According to ML-r2SCAN, a W₃Ta gate on Al₂O₃ (remark: a learned potential made the glass) has a work per unit area to separate the interface without relaxation of 2.74 J m⁻².

According to ML-r²SCAN+rVV10, Zr₁₁.₃Hf₁₀.₆Ta₆.₈Si₃.₅O₆₇.₈ glass (remark: a learned potential made the glass) has a mass density of 6.96 g/cm³.

According to ML-r²SCAN+rVV10, Pb₁₈.₆Nb₁₇.₉O₆₃.₄ glass (remark: a learned potential made the glass) has a mass density of 6.45 g/cm³.

According to ML-r2SCAN, Br₆Co₂Ni in P6/mmm, hexagonal has a modulus of rigidity (G) of 10.5 GPa.

According to ML-r2SCAN, a crystalline MoTa gate on Al₂O₃ (remark: a learned potential made the glass; this method failed a lab check) has an effective work function (EWF) of 4.15 eV.

According to ML-HSE06 + spin-orbit coupling, Zn0.1875Cd0.8125Se/Hg0.1875Cd0.125Mg0.6875Se on In0.375Al0.625As(001) (remark: this method failed a lab check) has a valence band step from Hg₀.₁₈₇₅Cd₀.₁₂₅Mg₀.₆₈₇₅Se to Zn₀.₁₈₇₅Cd₀.₈₁₂₅Se of 0.37 eV.

At the ML-r2SCAN level, the Ta(Re) alloy at 750 K shows a grain-boundary segregation free energy ΔG_seg of -0.14 eV.

According to ML-r²SCAN with hybrid band edges, amorphous Tm0.7Sn0.3O1.65 on GaN (remark: a learned potential made the glass; this method failed a lab check; 4f levels left out) has a conduction band step from GaN to Tm₀.₇Sn₀.₃O₁.₆₅ of 0.28 eV.